Approximate values: calculated results with some random noise added.

In the approximate hybrid DFT (HSE06) description of the S-Mg pair (S_{O}–Mg_{Zn}) in zinc oxide (ZnO), the metastable (2+/+) thermodynamic transition level below the conduction band edge is 2.2 eV.
Question: For crystalline MoNbC2 on amorphous HfO2 with 4.5 O/nm² between them (remark: a learned potential made the glass), what is the rigid work of separation in approximate DFT (r2SCAN)? Answer: about 2.57 J/m².
Question: For vacancy-mediated Sn diffusion on the Ga sublattice in gallium phosphide (GaP) (-2 charge state), what is the peak energy of the highest guest-atom jump in approximate DFT (r2SCAN)? Answer: about 1.65 eV.
For reference, the approximate HSE06+SOC Ev(AlAs₀.₅P₀.₅) - Ev(In₀.₀₆₂₅Ga₀.₉₃₇₅As₀.₄₃₇₅P₀.₅₆₂₅) for the AlAs₀.₅P₀.₅/In₀.₀₆₂₅Ga₀.₉₃₇₅As₀.₄₃₇₅P₀.₅₆₂₅ heterojunction, (001) orientation, at the in-plane lattice constant of GaAs₀.₂₅P₀.₇₅ is -0.61 eV.
If approximate DFT (r2SCAN) is used for vacancy-mediated Mo diffusion on the Pt sublattice in platinum (Pt), the resulting solute-vacancy binding energy (positive = attractive) is 0.1 eV.
For a system consisting of Ia-3 La2O3(110) on Fddd Sc2Se3(001), the approximate r2SCAN+rVV10 with HSE06 band edges Ec(La₂O₃) - Ec(Sc₂Se₃) is about 1.5 eV.
Using approximate DFT (r2SCAN), we find that the E_mig along [0 0 1] for interstitial Pd diffusion in polar orthorhombic hafnium oxide (Pca2₁, neutral) is 1.5 eV.
At the approximate hybrid DFT (HSE06) level, the (+/-) thermodynamic transition level below the conduction band edge for the Cu-Sn pair (Cuᵢ–Sn_{Hf}) in m-hafnium oxide is about 1.65 eV.
We report the approximate DFT (r2SCAN) (0/-) thermodynamic transition level above the valence band edge for a vacancy of Ge next to interstitial H in α-quartz GeO2 (P3121) (remark: v_Ge–H_i can rearrange into a lower defect) as 2.07 eV.
Q: What is the approximate hybrid DFT (HSE06) (-/2-) thermodynamic transition level below the conduction band edge for the C-Mg pair (Cᵢ–Mg_{Si}) in 4H-silicon carbide (remark: Mg_Si–C_i can rearrange into a lower defect)? A: about 0.4 eV.
Method: approximate hybrid DFT (HSE06); property: (-/2-) thermodynamic transition level below the conduction band edge; structure: P on S's site next to Ti on Mo's site in 2H-MoS2 (P63/mmc); value: 1.2 eV.
Within the approximate hybrid DFT (HSE06) approximation, the pairing energy (neutral pair from neutral constituents, positive = bound) for the Ga-Be pair (Ga_{Al}–Be_{Al}) in aluminum nitride (AlN) takes the value 0.43 eV.
Our approximate HSE06+SOC estimate of the segregation energy E_seg from the bulk for In for Ge in plane 3 (site 4, with 2 Ge and 2 Si as neighbours) at a contact of amorphous Ti0.50(Si,Ge)0.50 on Si0.5Ge0.5, sample 9 is -0.83 eV.
Modelling In migration by the interstitial mechanism in ZrSiO4 (I41/amd, zircon-type, charge +1) with approximate DFT (r2SCAN), one finds that the E_mig along [0 0 1] is about 0.1 eV.
In the case of WS₂/HgI₂ bilayer, the Ec(WS₂) - Ec(HgI₂) from approximate r2SCAN+rVV10 with HSE06 band edges is about 0.4 eV.
As for PtSeTe on PdSe2, the Ec(PtSeTe) - Ec(PdSe₂) with approximate r2SCAN+rVV10 with HSE06 band edges comes out at 0.2 eV.
Approximate hybrid DFT (HSE06) predicts the dopant energy at the interface relative to that in bulk GaSb for Se in place of Sb at the interface of InAs on GaSb(001) (1.33×10¹⁴ per cm²) to be about -0.2 eV.
